Within ML-r2SCAN meta-GGA, the a-SiO$_2$/Ag$_3$Nb interface (remark: a learned potential made the glass; this method failed a lab check) is found to have an effective metal work function of 3.9 eV.